# Machine-learning estimates for known or invented materials

TiPdGe on Ga2AsP(110)
functional: ML-r²SCAN with HSE06 band edges
remark: this method failed a lab check
Schottky barrier Φn: 0.95 eV

CaSn3 on Si(001), with segregated Pt
functional: ML-r²SCAN with HSE06 band edges
remark: this method failed a lab check
Schottky barrier Φn: 0.38 eV

RhTe2 deposited on Cd2SeTe (001)
functional: ML-r²SCAN with HSE06 band edges
remark: this method failed a lab check
Schottky barrier Φn: 0.42 eV

Hf2Si deposited on diamond (110)
functional: ML-r²SCAN with HSE06 band edges
remark: this method failed a lab check
Schottky barrier Φn: 4.30 eV

Hf5Ge3 deposited on InAlAs2 (001)
functional: ML-r²SCAN with HSE06 band edges
remark: this method failed a lab check
Schottky barrier Φn: 0.57 eV

Au2Bi on AlN(0001)
functional: ML-r²SCAN with HSE06 band edges
remark: this method failed a lab check
Schottky barrier Φn: 2.31 eV

Mn2Ga5 on O-terminated diamond(110)
functional: ML-r²SCAN with HSE06 band edges
remark: this method failed a lab check
Schottky barrier Φn: 3.64 eV

TiC deposited on α-Ga2O3 (0001)
functional: ML-r²SCAN with HSE06 band edges
remark: this method failed a lab check
Schottky barrier Φn: -0.08 eV

ErH2 deposited on GaN (0001)
functional: ML-r²SCAN with HSE06 band edges
remark: this method failed a lab check; 4f levels left out
Schottky barrier Φn: 0.64 eV

Nb3Ge deposited on InGaP2 (001)
functional: ML-r²SCAN with HSE06 band edges
remark: this method failed a lab check
Schottky barrier Φn: 0.80 eV

Zr2Pd deposited on Ge (001)
functional: ML-r²SCAN with HSE06 band edges
remark: this method failed a lab check
Schottky barrier Φn: 0.42 eV

YAg deposited on GaAs (110)
functional: ML-r²SCAN with HSE06 band edges
remark: this method failed a lab check
Schottky barrier Φn: 0.45 eV

TaMoN deposited on BeTe (110)
functional: ML-r²SCAN with HSE06 band edges
remark: this method failed a lab check
Schottky barrier Φn: 1.77 eV

YCu5 deposited on 4H-SiC (0001)
functional: ML-r²SCAN with HSE06 band edges
remark: this method failed a lab check
Schottky barrier Φn: 1.40 eV

V3Pt on GaN(000-1)
functional: ML-r²SCAN with HSE06 band edges
remark: this method failed a lab check
Schottky barrier Φn: 1.13 eV

IrO2 deposited on AlSb (110)
functional: ML-r²SCAN with HSE06 band edges
remark: this method failed a lab check
Schottky barrier Φn: 1.36 eV

NbNi3 deposited on GaAs (110)
functional: ML-r²SCAN with HSE06 band edges
remark: this method failed a lab check
Schottky barrier Φn: 0.55 eV

W2B deposited on Si (110)
functional: ML-r²SCAN with HSE06 band edges
remark: this method failed a lab check
Schottky barrier Φn: 0.47 eV

Mg deposited on N-terminated diamond (110)
functional: ML-r²SCAN with HSE06 band edges
remark: this method failed a lab check
Schottky barrier Φn: 2.43 eV

Mo2C deposited on AlGaN2 (0001)
functional: ML-r²SCAN with HSE06 band edges
remark: this method failed a lab check
Schottky barrier Φn: 1.96 eV

TiGa3 deposited on Ge (110)
functional: ML-r²SCAN with HSE06 band edges
remark: this method failed a lab check
Schottky barrier Φn: 0.53 eV

Ni5Ga3 on diamond(111)
functional: ML-r²SCAN with HSE06 band edges
remark: this method failed a lab check
Schottky barrier Φn: 4.28 eV

HfSn deposited on 6H-SiC (0001)
functional: ML-r²SCAN with HSE06 band edges
remark: this method failed a lab check
Schottky barrier Φn: 0.70 eV

YNi5 on GaN(000-1)
functional: ML-r²SCAN with HSE06 band edges
remark: this method failed a lab check
Schottky barrier Φn: 0.89 eV

HfGa3 deposited on O-terminated diamond (001)
functional: ML-r²SCAN with HSE06 band edges
remark: this method failed a lab check
Schottky barrier Φn: 2.97 eV

MoB deposited on SiGe (110)
functional: ML-r²SCAN with HSE06 band edges
remark: this method failed a lab check
Schottky barrier Φn: 0.65 eV

HfNi2Ga on ZnS(110)
functional: ML-r²SCAN with HSE06 band edges
remark: this method failed a lab check
Schottky barrier Φn: 1.27 eV

PtSn deposited on GaN (000-1)
functional: ML-r²SCAN with HSE06 band edges
remark: this method failed a lab check
Schottky barrier Φn: 1.63 eV

α-FeSi2 on ZnO(0001)
functional: ML-r²SCAN with HSE06 band edges
remark: this method failed a lab check
Schottky barrier Φn: -0.61 eV

Pd3B deposited on BAs (001)
functional: ML-r²SCAN with HSE06 band edges
remark: this method failed a lab check
Schottky barrier Φn: 1.42 eV

LaPt5 deposited on InAs (001)
functional: ML-r²SCAN with HSE06 band edges
remark: this method failed a lab check
Schottky barrier Φn: -0.40 eV

RhTe deposited on β-Ga2O3 (001)
functional: ML-r²SCAN with HSE06 band edges
remark: this method failed a lab check
Schottky barrier Φn: 1.04 eV